Estimated by a model fitted to DFT

Q: What does ML-HSE06 give for the nearest-neighbour pair of one Mn atom in place of a host Zr atom and substitutional Zr on the O site in baddeleyite (ZrO2) (remark: shallow levels aren't counted)?
A: The thermodynamic charge transition level (+5/+4) from the valence band is 1.95 eV.

Task: estimate the ML-HSE06 result for the O_Hf-Se_O complex in monoclinic HfO2 (remark: shallow levels aren't counted).
Answer: transition level above valence band (+6/+4) 0.56 eV

Q: What does estimated HSE06 give for the Cu_Zn-Mn_Zn pair in wurtzite ZnO (remark: shallow levels aren't counted)?
A: The +1/0 ionization level above the VBM is 0.95 eV.

Task: estimate the estimated HSE06 result for the Be-on-Al substitution in the first coordination shell of Sr at a site normally held by Al in α-Al2O3 (remark: shallow levels aren't counted).
Answer: E(-1/-2) − E_VBM 2.25 eV

Q: What does ML-estimated HSE06 give for a Ni interstitial neighboring a vanadium interstitial in MgO (remark: shallow levels aren't counted)?
A: The transition level above valence band (+4/+3) is 1.66 eV.

Q: What does estimated HSE06 give for a Cu interstitial beside substitutional Zn on the Ga sublattice in wurtzite GaN (P63mc) (remark: shallow levels aren't counted)?
A: The +1/0 ionization level above the VBM is 1.21 eV.

Task: estimate the ML-estimated HSE06 result for Si on the C site paired with a Li interstitial in diamond (remark: shallow levels aren't counted).
Answer: ε(0/-1) above the valence band maximum 4.41 eV

Q: What does ML-estimated HSE06 give for Mn in place of one Si atom beside Al in place of one Si atom in Si2N2O (Cmc21) (remark: shallow levels aren't counted)?
A: The transition level above valence band (0/-1) is 1.93 eV.

Q: What does surrogate HSE06 give for the first-neighbour pair formed by a vacancy left by a missing Si atom and one Fe atom in place of a host Hf atom in zircon-type HfSiO4 (remark: shallow levels aren't counted)?
A: The thermodynamic charge transition level (-4/-5) from the valence band is 3.68 eV.

Q: What does ML-predicted HSE06 give for a nearest-neighbor pair of substitutional titanium on the hafnium sublattice and strontium substituting for zirconium in HfZrO4 (Pc) (an ordered alloy) (remark: shallow levels aren't counted)?
A: The ε(-3/-4) referenced to the valence band edge is 5.44 eV.